Surrogate-model predictions

crystal  method  remark  result
Al(001) on Ta-terminated TaN(10−12) (tungsten carbide structure)  estimated r²SCAN+rVV10  this method has passed no lab check, and failed one on pairs that react  ideal work of separation (W_sep) 3.35 J/m2
tetragonal Hf3Si2(100)/cubic Mo3Ge(110) junction  estimated r²SCAN+rVV10  -  separation work 4.5 J/m2
cubic GeTe(100)/trigonal MgAl2C2(0001) junction  estimated r²SCAN+rVV10  -  separation work 0.88 J/m2
hexagonal Hf(10-10)/hexagonal AlB2(10-12) junction  estimated r²SCAN+rVV10  -  separation work 4.36 J/m2
rhombohedral CaCN2(11-20)/tetragonal HfO2(101) junction  estimated r²SCAN+rVV10  -  separation work 1.17 J/m2
F-43m AlAs(111)B on R-3 NiTiO3(0001)  estimated r²SCAN+rVV10  -  separation work 2 J/m2
tetragonal TiAl3(101)/cubic PbTe(100) junction  estimated r²SCAN+rVV10  this method failed a lab check: work of separation  separation work 1.47 J/m2
tetragonal TaP(103)/orthorhombic K2S3(100) junction  estimated r²SCAN+rVV10  this method failed a lab check: work of separation  separation work 0.91 J/m2